## La$_4$YSi$_5$ (P4/mmm)
ML-r²SCAN results
intraband plasma frequency: 2.9 eV

## Ta$_5$Ni$_{10}$Ru$_3$Pt$_{12}$ (P-1)
ML-r²SCAN results
intraband plasma frequency: 2.5 eV

## SrNiRuGa$_2$ (I-4m2)
ML-r²SCAN results
intraband plasma frequency: 2.1 eV

## La$_8$Hf$_2$ZrSn$_3$Pd$_6$ (P-4m2)
ML-r²SCAN results
intraband plasma frequency: 2.1 eV

## Ta$_8$Cr$_6$GeB$_6$ (I-4)
ML-r²SCAN results
intraband plasma frequency: 2.0 eV

## La$_6$Hf$_4$Ir$_2$Pb$_5$Au$_3$ (I4$_1$md)
ML-r²SCAN results
intraband plasma frequency: 1.9 eV

## La$_6$PtGa$_2$ (C2/m)
ML-r²SCAN results
intraband plasma frequency: 2.4 eV

## Fe$_3$Mg (P6$_3$/mmc)
ML-r²SCAN results
intraband plasma frequency: 4.4 eV

## SrAl$_3$ (Pmma)
ML-r²SCAN results
intraband plasma frequency: 4.0 eV

## TiNb$_2$BiSc$_8$ (I4$_1$/amd)
ML-r²SCAN results
intraband plasma frequency: 1.8 eV

## Ba$_2$IrZn$_2$ (C2/m)
ML-r²SCAN results
intraband plasma frequency: 2.5 eV

## Pd$_6$Ca$_5$Bi (Fmm2)
ML-r²SCAN results
intraband plasma frequency: 2.9 eV

## MnCu$_4$Sn (C2/m)
ML-r²SCAN results
intraband plasma frequency: 4.7 eV

## Zr$_6$PdCu (R-3)
ML-r²SCAN results
intraband plasma frequency: 3.0 eV

## Zr3Ta10Re12Ni7Pt4 (Cm)
ML-r²SCAN results
intraband plasma frequency: 2.1 eV

## Sr$_2$AgGa$_3$ (Pmm2)
ML-r²SCAN results
intraband plasma frequency: 4.2 eV

## Y4Rh9Si5 (R-3m)
ML-r²SCAN results
intraband plasma frequency: 3.3 eV

## VPd6Au (Fm-3m)
ML-r²SCAN results
intraband plasma frequency: 3.9 eV

## Al$_{10}$CuTePt$_{12}$ (Immm)
ML-r²SCAN results
intraband plasma frequency: 4.6 eV

## Ni$_5$ZnTe$_2$ (Cmmm)
ML-r²SCAN results
intraband plasma frequency: 3.3 eV

## Mg$_3$NiRh$_2$Sn$_3$ (P-62m)
ML-r²SCAN results
intraband plasma frequency: 4.2 eV

## Mn$_2$Fe$_2$Rh$_5$Hg$_3$ (P4/mmm)
ML-r²SCAN results
intraband plasma frequency: 4.0 eV

## ScRh$_5$Ga$_4$ (P4/mmm)
ML-r²SCAN results
intraband plasma frequency: 4.0 eV

## YbV(PO4)2 (C2/m)
ML-r2SCAN+U results
intraband plasma frequency: 0.4 eV

## Rh$_4$AgIn$_3$ (Pmma)
ML-r²SCAN results
intraband plasma frequency: 4.2 eV

## Tb$_2$Ir$_2$Cu (Immm)
ML-r²SCAN results
intraband plasma frequency: 3.8 eV

## Ni$_3$Sn (Pmmn)
ML-r²SCAN results
intraband plasma frequency: 4.9 eV

## ScCuP (P4/nmm)
ML-r²SCAN results
intraband plasma frequency: 3.6 eV

## LuNbGe (P4/nmm)
ML-r²SCAN results
intraband plasma frequency: 3.9 eV

## Ni$_2$RhIr$_2$ (C2/m)
ML-r²SCAN results
intraband plasma frequency: 4.6 eV

## YbB6 (Pm-3m)
ML-r²SCAN results
intraband plasma frequency: 1.8 eV

## Hf5Ga3 (P63/mcm)
ML-r²SCAN results
intraband plasma frequency: 2.4 eV